Surrogate-model predictions for real and hypothetical materials

compound & symmetry & case & functional & remark & result \\
\hline
MnRuO4 & P2/c & Mn migration by the vacancy mechanism, charge: 2, path: the easiest & ML-r²SCAN on a learned potential's paths & - & migration barrier 2.3 eV \\
4H-SiC(0001̄) covered by AuGa₂ & - & - & ML-r²SCAN with HSE06 band edges & this method failed a lab check & electron barrier 2.3 eV \\
CdTcF₆ & R3̄, #148 & - & ML-DFT (r2SCAN) & - & hole mass 11 m_e \\
melt-quenched amorphous Ge₂₉S₅₁Se₂₀ & - & - & ML-r²SCAN+D3 & a learned potential made the glass & predicted gap without tail states 2.2 eV \\